Estimated by a model fitted to DFT

Task: estimate the estimated DFT-HSE06 result for a defect pair of substitutional Ag on the Ce site and substitutional Li on the Ce site in ceria (CeO2) (Fm-3m) (remark: shallow levels aren't counted).
Answer: transition level above valence band (-1/-2) 1.15 eV

Task: estimate the estimated DFT-HSE06 result for a Li–K defect pair (Liᵢ–Kᵢ) in alpha-quartz silicon(IV) oxide (remark: shallow levels aren't counted).
Answer: transition level above valence band (+2/0) 5.03 eV

Q: What does ML-DFT-HSE06 give for a Mn–Mg defect pair (Mnᵢ–Mg_Ga) in hexagonal gallium mononitride (remark: shallow levels aren't counted)?
A: The transition level above valence band (0/-1) is 2.87 eV.

Task: estimate the ML-DFT-HSE06 result for a Lu–Ca defect pair (LuHf–CaHf) in hafnium dioxide (HfO₂) (Pca2₁, No. 29) (remark: shallow levels aren't counted).
Answer: transition level above valence band (-1/-3) 1.45 eV